Estimated by a model fitted to DFT

formula & theory & remark & result \\
\hline
film of hexagonal La(0001) on Ba3V2O8(0001) & ML-r²SCAN+rVV10 & this method failed a lab check: work of separation & separation work 0.75 J m-2 \\
film of Cu2SnTe3(101) on Mo(111) & ML-r²SCAN+rVV10 & - & separation work 2.9 J m-2 \\
film of SnF3(100) on MgH2(110) & ML-r²SCAN+rVV10 & - & separation work 0.84 J m-2 \\
Pm-3m ThRh3(100) on R-3m SrUO4(01-12) & ML-r²SCAN+rVV10 & this method failed a lab check: work of separation & separation work 1.64 J m-2 \\
P63/mmc AuSn(10-10) on C2/m Nb6C5(11-1) & ML-r²SCAN+rVV10 & - & separation work 2.42 J m-2 \\
P3221 SiO2(01-11) on R-3m RbLuO2(10-14) & ML-r²SCAN+rVV10 & - & separation work 0.99 J m-2 \\
film of Nb(110) on Sr2ZnN2(001) & ML-r²SCAN+rVV10 & this method failed a lab check: work of separation & separation work 2.04 J m-2 \\
scheelite-type SrMoO4(112) covered by Tl(0001) & ML-r²SCAN+rVV10 & this method failed a lab check: a work of adhesion's change between two substrates & ideal work of separation (W_sep) 0.47 J m-2 \\